- FrCu3SeS [P3m1]: ML-r²SCAN+rVV10 hole mass 0.87 m_e
- Ce(TeO3)2 [P4, no. 75]: ML-r²SCAN hole mass 3.4 m_e
- Cd6ZnAlAsTe7 [Pmn21]: ML-HSE06 with spin-orbit coupling where it matters, averaged at 300 K, over all directions mean hole mass in HSE06 0.56 mₑ
- Li3SbSe4 [Pmn2_1, no. 31]: ML-r²SCAN+rVV10 hole mass 1.54 m_e
- HgAl4P4Se [I222, no. 23]: ML-r²SCAN+rVV10 hole mass 0.83 m_e
- Rb2Ce2SnSe6 [C2/m, no. 12]: ML-r²SCAN+rVV10 hole mass 5.9 m_e
- NbAl3Cu2P6S24 [I4mm, no. 107]: ML-r²SCAN+U hole mass 3.9 m_e
- K3(CO3)F [R-3c, no. 167]: ML-r²SCAN hole mass 9.5 m_e
- C13H14V2O6S [P-1, no. 2]: ML-r²SCAN+rVV10 hole mass 16.8 m_e
- SrGa2S6 [R3, no. 146]: ML-r²SCAN+rVV10 hole mass 1.95 m_e
- Ac2PH2Cl [P-3m1, no. 164]: ML-r²SCAN hole mass 0.84 m_e
- C7H6O4 [P-1, no. 2]: ML-r²SCAN+rVV10 hole mass 6.0 m_e
- Co3Ti3Se2O16 [Cm, no. 8]: ML-r²SCAN+U hole mass 6.2 m_e
- Cs2CrH5 [P4/mmm, no. 123]: ML-r²SCAN hole mass 14.9 m_e
- C12H12Cl6Sr2Zr [P2_1/m, no. 11]: ML-r²SCAN+rVV10 hole mass 4.2 m_e
- C22H42 [Cmce]: ML-r²SCAN+rVV10 hole mass 5.3 m_e
- Rb12Na9Mg2Bi3Br34 [P4/nmm, no. 129]: ML-r²SCAN+rVV10 hole mass 3.22 m_e
- Rb2HSbO4·2H2O [P2_1/c, no. 14]: ML-r²SCAN hole mass 22.8 m_e
- RbLa2CuS4 [Cmcm, no. 63]: ML-r²SCAN+rVV10 hole mass 2.21 m_e
- PbZnSe2 [R-3m]: ML-r²SCAN+rVV10 hole mass 0.298 m_e
- C12H12NiAs8 [P2_1/c, no. 14]: ML-r²SCAN+rVV10 hole mass 2.55 m_e
- La5C2Br9 [P-1, no. 2]: ML-r²SCAN+rVV10 hole mass 7.3 m_e
- Bi2GaNbO7 [Imma]: ML-r²SCAN hole mass 2.19 m_e
- Tl2PuBr6 [P-31m, no. 162]: ML-r²SCAN+rVV10 hole mass 1.37 m_e
- Sc2ZrS5 [Pnma, no. 62]: ML-r²SCAN hole mass 0.68 m_e
- NH4CaBr3 [P21]: ML-r²SCAN+rVV10 hole mass 2.78 m_e
- CsKAgP [Cm, no. 8]: ML-r²SCAN+rVV10 hole mass 2.76 m_e
- Mg3Ag3AsP2S9 [P-1, no. 2]: ML-r²SCAN+rVV10 hole mass 2.14 m_e
- palladium diselenide (PdSe2) [Pbca, no. 61]: ML-HSE06 + SOC hole mass 0.52 m_e
- V9Sb7Te32 [P-1, no. 2]: ML-r²SCAN+U hole mass 2.09 m_e
- MgAgIrF6 [P-31c, no. 163]: ML-r²SCAN hole mass 7.7 m_e
- NaGa(SO4)2 [Fdd2, no. 43]: ML-r²SCAN hole mass 6.7 m_e